Machine-learning estimates, not calculations

crystal  method  remark  W_sep [J/m^2]
film of orthorhombic Pt2Ge3(001) on cubic CaO(100)  ML-estimated r2SCAN+rVV10  this method failed a lab check: work of separation  1.12
film of rhombohedral CaPtF6(01-12) on rhombohedral LiCoO2(0001)  ML-estimated r2SCAN+rVV10  -  1.23
P63/mcm Sc5Ge3(0001) on P4/mmm PdHg(101)  ML-estimated r2SCAN+rVV10  -  2.64
film of orthorhombic YSi(001) on tetragonal Hf3Te2(001)  ML-estimated r2SCAN+rVV10  -  0.8
Pm-3m ThRh3(110) on R-3 Pd20Te7(01-12)  ML-estimated r2SCAN+rVV10  -  3.31
film of orthorhombic Ag3Sn(001) on cubic LaTe(100)  ML-estimated r2SCAN+rVV10  -  1.26
film of B2 YAg(110) on rhombohedral SrSn2As2(0001)  ML-estimated r2SCAN+rVV10  -  1.31
film of tetragonal LuPO4(100) on cubic BP(110)  ML-estimated r2SCAN+rVV10  -  0.4
film of orthorhombic TiGe2(010) on zinc-blende ZnTe(111)B  ML-estimated r2SCAN+rVV10  this method failed a lab check: work of separation  0.77
film of Cu(111) on SnO2-terminated BaSnO3(001) (cubic perovskite structure)  ML-estimated r2SCAN+rVV10  this method failed a lab check: a work of adhesion's change between two substrates  1.54
Fm-3m Rb2Se(110) on F-43m TmNiSb(110)  ML-estimated r2SCAN+rVV10  -  0.88
film of cubic SrF2(111) on cubic GeTe(111)  ML-estimated r2SCAN+rVV10  -  0.32
film of orthorhombic Ta3S2(010) on CrB-type NiB(010)  ML-estimated r2SCAN+rVV10  -  0.74
Pbam Ru5Si3(010) on P63/mmc V2AlC(0001)  ML-estimated r2SCAN+rVV10  -  5.46
P4mm BaTiO3(100) on Fddd RuAl2(111)  ML-estimated r2SCAN+rVV10  -  2.01
film of La(111) on Ta-terminated Ta2B(001) (CuAl2 structure)  ML-estimated r2SCAN+rVV10  this method has passed no lab check, and failed one on pairs that react  2.77